Estimated by a model fitted to DFT

According to ML-estimated r2SCAN+rVV10, the tetragonal SrNb4O6 (001)/rhombohedral KLaO2 (10-14) interface (remark: this method failed a lab check: work of separation) has a work per unit area to separate the interface into two free surfaces of 0.84 J m-2.

At the ML-estimated r2SCAN+rVV10 level, the tetragonal Ta2B (211)/bcc Na (100) interface shows a work per unit area to separate the interface into two free surfaces of 1.3 J m-2.

According to ML-estimated r2SCAN+rVV10, the rhombohedral GeTe (11-20)/cubic PbSe (100) interface has a work per unit area to separate the interface into two free surfaces of 0.44 J m-2.

At the ML-estimated r2SCAN+rVV10 level, the hexagonal NbSi2 (10-10)/hexagonal BeO (11-20) interface (remark: this method failed a lab check: work of separation) shows a work per unit area to separate the interface into two free surfaces of 0.94 J m-2.